AlAs(110) covered by cubic ZnS(110) | ML-r2SCAN+rVV10 with HSE06 band edges | valence band step from AlAs to ZnS: -1.20 eV